Approximate values from a learned model for materials that may not exist (not calculations).

crystal	method	remark	result
junction between In0.375Al0.4375Ga0.1875As and CdMgSe (Cd fraction 0.125) on a (001) InP substrate	ML-HSE06 with spin–orbit coupling	this method failed a lab check	valence band offset E_v(In0.375Al0.4375Ga0.1875As) − E_v(Cd0.125Mg0.875Se) 1.50 eV
junction between AlGaN (Al fraction 0.6875) and In0.1875Al0.6875Ga0.125N on a (0001) GaN substrate	ML-HSE06 with spin–orbit coupling	this method failed a lab check	valence band offset E_v(Al0.6875Ga0.3125N) − E_v(In0.1875Al0.6875Ga0.125N) -0.14 eV
junction between SiGe (Ge fraction 0.53125) and germanium on a (001) Si0.4375Ge0.5625 substrate	ML-HSE06 with spin–orbit coupling	this method failed a lab check	valence band offset E_v(Si0.46875Ge0.53125) − E_v(Ge) -0.48 eV
junction between AlAs0.3125P0.5Sb0.1875 and gallium phosphide on a (001) GaAs substrate	ML-HSE06 with spin–orbit coupling	this method failed a lab check	valence band offset E_v(AlAs0.3125P0.5Sb0.1875) − E_v(GaP) -0.09 eV
junction between Al0.25Ga0.75As0.6875P0.3125 and InAlP (In fraction 0.5) on a (001) AlP0.75Sb0.25 substrate	ML-HSE06 with spin–orbit coupling	this method failed a lab check	valence band offset E_v(Al0.25Ga0.75As0.6875P0.3125) − E_v(In0.5Al0.5P) 0.52 eV
junction between aluminum antimonide and In0.5Al0.5As0.125P0.875 on a (001) GaAs0.6875Sb0.3125 substrate	ML-HSE06 with spin–orbit coupling	this method failed a lab check	valence band offset E_v(AlSb) − E_v(In0.5Al0.5As0.125P0.875) 1.16 eV
Al0.5625Ga0.4375N/Cd0.0625Zn0.9375O on Al0.6875Ga0.3125N(0001)	ML-HSE06 with spin–orbit coupling	this method failed a lab check	valence band offset E_v(Al0.5625Ga0.4375N) − E_v(Cd0.0625Zn0.9375O) -0.62 eV
junction between GaAsSb (Sb fraction 0.5625) and aluminum phosphide on a (001) In0.5Al0.5As substrate	ML-HSE06 with spin–orbit coupling	this method failed a lab check	valence band offset E_v(GaAs0.4375Sb0.5625) − E_v(AlP) 1.13 eV
junction between AlGaSb (Al fraction 0.1875) and magnesium selenide on a (001) GaSb substrate	ML-HSE06 with spin–orbit coupling	this method failed a lab check	valence band offset E_v(Al0.1875Ga0.8125Sb) − E_v(MgSe) 2.28 eV
junction between In0.4375Ga0.5625As0.625P0.375 and MgSSe (Se fraction 0.5) on a (001) AlAs substrate	ML-HSE06 with spin–orbit coupling	this method failed a lab check	valence band offset E_v(In0.4375Ga0.5625As0.625P0.375) − E_v(MgS0.5Se0.5) 1.96 eV
GaAs0.5625Sb0.4375/GaP0.5Sb0.5 on GaAs(110)	ML-HSE06 with spin–orbit coupling	this method failed a lab check	valence band offset E_v(GaAs0.5625Sb0.4375) − E_v(GaP0.5Sb0.5) 0.21 eV
In0.375Ga0.625As/In0.625Ga0.375As0.8125Sb0.1875 on In0.625Al0.375As(001)	ML-HSE06 with spin–orbit coupling	this method failed a lab check	valence band offset E_v(In0.375Ga0.625As) − E_v(In0.625Ga0.375As0.8125Sb0.1875) -0.17 eV
junction between zinc sulfide and In0.1875Al0.4375Ga0.375As0.8125P0.1875 on a (001) GaAs substrate	ML-HSE06 with spin–orbit coupling	this method failed a lab check	valence band offset E_v(ZnS) − E_v(In0.1875Al0.4375Ga0.375As0.8125P0.1875) -1.15 eV
junction between AlGaP (Al fraction 0.9375) and SiGe (Ge fraction 0.96875) on a (001) GaP substrate	ML-HSE06 with spin–orbit coupling	this method failed a lab check	valence band offset E_v(Al0.9375Ga0.0625P) − E_v(Si0.03125Ge0.96875) -1.86 eV
junction between Zn0.1875Mg0.8125S0.1875Se0.8125 and In0.8125Ga0.1875As0.6875P0.3125 on a (001) In0.375Ga0.625As substrate	ML-HSE06 with spin–orbit coupling	this method failed a lab check	valence band offset E_v(Zn0.1875Mg0.8125S0.1875Se0.8125) − E_v(In0.8125Ga0.1875As0.6875P0.3125) -1.66 eV
junction between Mg0.125Cd0.125Zn0.75O and In0.0625Al0.3125Ga0.625N on a (0001) GaN substrate	ML-HSE06 with spin–orbit coupling	this method failed a lab check	valence band offset E_v(Mg0.125Cd0.125Zn0.75O) − E_v(In0.0625Al0.3125Ga0.625N) 0.19 eV
junction between gallium arsenide and In0.25Ga0.75As0.25Sb0.75 on a (110) GaSb substrate	ML-HSE06 with spin–orbit coupling	this method failed a lab check	valence band offset E_v(GaAs) − E_v(In0.25Ga0.75As0.25Sb0.75) -0.22 eV
junction between AlGaP (Al fraction 0.9375) and AlGaAs (Al fraction 0.3125) on a (001) GaAs0.3125P0.6875 substrate	ML-HSE06 with spin–orbit coupling	this method failed a lab check	valence band offset E_v(Al0.9375Ga0.0625P) − E_v(Al0.3125Ga0.6875As) -1.02 eV
CdS0.625Te0.375/Cd0.5625Mg0.4375S0.5Se0.5 on CdSe(001)	ML-HSE06 with spin–orbit coupling	this method failed a lab check	valence band offset E_v(CdS0.625Te0.375) − E_v(Cd0.5625Mg0.4375S0.5Se0.5) 0.76 eV
Al0.875Ga0.125Sb/InAs0.6875P0.3125 on GaSb(001)	ML-HSE06 with spin–orbit coupling	this method failed a lab check	valence band offset E_v(Al0.875Ga0.125Sb) − E_v(InAs0.6875P0.3125) 0.31 eV
junction between Cd0.375Mg0.625S0.9375Te0.0625 and silicon on a (001) In0.25Ga0.75As substrate	ML-HSE06 with spin–orbit coupling	this method failed a lab check	valence band offset E_v(Cd0.375Mg0.625S0.9375Te0.0625) − E_v(Si) -1.44 eV
junction between AlGaN (Al fraction 0.8125) and InGaN (In fraction 0.25) on a (0001) GaN substrate	ML-HSE06 with spin–orbit coupling	this method failed a lab check	valence band offset E_v(Al0.8125Ga0.1875N) − E_v(In0.25Ga0.75N) -0.74 eV
junction between In0.5Ga0.5As0.875Sb0.125 and InGaAs (In fraction 0.625) on a (110) In0.875Al0.125P substrate	ML-HSE06 with spin–orbit coupling	this method failed a lab check	valence band offset E_v(In0.5Ga0.5As0.875Sb0.125) − E_v(In0.625Ga0.375As) 0.14 eV
junction between In0.75Al0.1875Ga0.0625As and AlAsSb (Sb fraction 0.8125) on a (001) AlAs0.9375P0.0625 substrate	ML-HSE06 with spin–orbit coupling	this method failed a lab check	valence band offset E_v(In0.75Al0.1875Ga0.0625As) − E_v(AlAs0.1875Sb0.8125) -0.41 eV
InAs0.25P0.75/In0.4375Al0.5625As on InP(001)	ML-HSE06 with spin–orbit coupling	this method failed a lab check	valence band offset E_v(InAs0.25P0.75) − E_v(In0.4375Al0.5625As) 0.01 eV
Al0.6875Ga0.3125P/Al0.75Ga0.25P on GaP(001)	ML-HSE06 with spin–orbit coupling	this method failed a lab check	valence band offset E_v(Al0.6875Ga0.3125P) − E_v(Al0.75Ga0.25P) 0.04 eV
junction between InGaP (In fraction 0.4375) and GaAsSb (Sb fraction 0.1875) on a (001) GaAs substrate	ML-HSE06 with spin–orbit coupling	this method failed a lab check	valence band offset E_v(In0.4375Ga0.5625P) − E_v(GaAs0.8125Sb0.1875) -0.76 eV
junction between indium phosphide and gallium phosphide on a (001) InP substrate	ML-HSE06 with spin–orbit coupling	this method failed a lab check	valence band offset E_v(InP) − E_v(GaP) -0.38 eV
junction between In0.125Al0.0625Ga0.8125As0.125Sb0.875 and MgSSe (Se fraction 0.75) on a (110) InP substrate	ML-HSE06 with spin–orbit coupling	this method failed a lab check	valence band offset E_v(In0.125Al0.0625Ga0.8125As0.125Sb0.875) − E_v(MgS0.25Se0.75) 2.54 eV
Hg0.25Zn0.75Se/In0.5Al0.5As0.5P0.5 on InP(001)	ML-HSE06 with spin–orbit coupling	this method failed a lab check	valence band offset E_v(Hg0.25Zn0.75Se) − E_v(In0.5Al0.5As0.5P0.5) -0.18 eV
GaAs/AlAs0.1875Sb0.8125 on In0.6875Ga0.3125As(001)	ML-HSE06 with spin–orbit coupling	this method failed a lab check	valence band offset E_v(GaAs) − E_v(AlAs0.1875Sb0.8125) 0.01 eV
junction between AlAsSb (Sb fraction 0.125) and AlAsSb (Sb fraction 0.4375) on a (001) AlAs0.75Sb0.25 substrate	ML-HSE06 with spin–orbit coupling	this method failed a lab check	valence band offset E_v(AlAs0.875Sb0.125) − E_v(AlAs0.5625Sb0.4375) -0.35 eV